Machine-learning estimates, not calculations

formula  space group  system  theory  result
wurtzite GaN  P63mc  phosphorus–carbon complex (P_Ga–C_N)  estimated DFT-HSE06  Eb (C_N[−] + P_Ga[2+] ⇌ (C_N-P_Ga)[+], > 0 is attractive) 1.74 eV
CuAu-I ordered In0.5Ga0.5As  -  sodium–copper complex (Na_In–Cu_Ga), ordered alloy  ML-estimated DFT-HSE06  Eb (Cu_Ga[0] + Na_In[−] ⇌ (Cu_Ga-Na_In)[−], > 0 is attractive) 0.32 eV
monoclinic ordered Hf0.5Zr0.5O2  Pc  yttrium–antimony complex (Y_Zr–Sb_Zr), ordered alloy  surrogate DFT-HSE06  Eb (Sb_Zr[+] + Y_Zr[−] ⇌ (Sb_Zr-Y_Zr)[0], > 0 is attractive) 0.23 eV
B4 zinc monoxide  -  complex formed by a substitutional arsenic impurity at the oxygen site and a substitutional boron impurity at the zinc site  ML-estimated DFT-HSE06  Eb (As_O[−] + B_Zn[+] ⇌ (As_O-B_Zn)[0], > 0 is attractive) 1.55 eV
α-quartz O2Si  P3221  vacancy–arsenic complex (V_Si–As_O)  ML-estimated DFT-HSE06  Eb (EF at the VBM, > 0 is attractive) 9.47 eV
zircon-type O4SiZr  -  tungsten–chlorine complex (W_Si–Cl_O)  ML-predicted DFT-HSE06  Eb (Cl_O[+] + W_Si[+] ⇌ (Cl_O-W_Si)[2+], > 0 is attractive) -0.09 eV
monoclinic HfO2  -  cobalt–barium complex (Co_i–Ba_Hf)  ML-estimated DFT-HSE06  Eb (Ba_Hf[2−] + Co_i[−] ⇌ (Ba_Hf-Co_i)[3−], > 0 is attractive) 0.15 eV
beta-Ga2O3  C2/m  pair made of a vanadium interstitial defect and a substitutional molybdenum impurity at the gallium site  surrogate DFT-HSE06  Eb (EF at midgap, > 0 is attractive) -0.69 eV
wurtzite AlN  -  lithium–vacancy complex (Li_i–V_N)  ML-predicted DFT-HSE06  Eb (V_N[−] + Li_i[+] ⇌ (V_N-Li_i)[0], > 0 is attractive) 2.12 eV
4H-CSi  -  chlorine–chlorine complex (Cl_i–Cl_C)  estimated DFT-HSE06  Eb (Cl_C[3+] + Cl_i[+] ⇌ (Cl_C-Cl_i)[4+], > 0 is attractive) -1.23 eV
diamond-cubic Ge  -  oxygen–lanthanum complex (O_i–La_Ge)  ML-predicted DFT-HSE06  Eb (La_Ge[+] + O_i[0] ⇌ (La_Ge-O_i)[+], > 0 is attractive) 0.91 eV
monoclinic GaInO4Zn  P2/m  vacancy–titanium complex (V_Zn–Ti_Ga), ordered alloy  ML-predicted DFT-HSE06  Eb (EF at the CBM, > 0 is attractive) 0.98 eV